Estimates, from a fitted model

Each compound, then its ML-estimated band-gap energy [eV]
Rb₂In₂S₅ = 2.7
Bi₂Cl₆Cs₂ = 2.1
Sb₁.₉Ta₀.₁MoO₆ = 2.1
K₀.₈₅Tl₀.₁₅CeS₂ = 2.4
TeS = 1.4
NaCd₃.₉Zn₀.₁P₃ = 1.1
Ca₃SbO (Pm3̄m, cubic) = 1.4
In4HgP4S (R3m) = 1.1
LaTaI₅O₁₆ (P2₁/c, monoclinic) = 4.0
SrCaIrNbO₆ (Pc, monoclinic) = 2.0
AlCdInS₄ (I4̄, tetragonal) = 3.2
RbMg₄As₃ = 1.5
Cd₂ReSnO₆ = 1.7
Tl₂TeS₀.₄O₂.₆ = 2.2
Cd0.94Zn0.06Sb = 0.50
La2Ag2CdZn3Se8 = 1.6
CsFe0.14W1.86O6 = 2.5
CsPbI0.4Br2.6 = 2.3
Ca2FeIO3 = 2.0
Rb2ZnSnSe4 = 2.2
CsSmFeF6 = 3.6
Al0.21In0.79As = 0.9
CaMnSe₃ = 1.0
B7H3S2 = 3.7
SiAs₄Se₂O₁₆ = 4.9
CsTmSe₂ = 3.1
Ba2SmSbTe5 = 1.1
Mg₃Bi₁.₆O₀.₄ (P3̄m1, trigonal) = 0.17
Ba₂CdSb₂ = 0.75
BaZnSe4Sn = 2.3
NaNdTiO₄ = 3.9
Zn₀.₆₈Mn₂.₃₂O₄ = 1.9